# Neural-network predictions for known or invented materials (not simulated directly)

## Zr (0001)/rhombohedral BaTiO$_{3}$ (11$\bar{2}$0) stack
ML-r2SCAN+rVV10 results
remark: this method failed a lab check
work of separation per unit area: 2.46 J/m2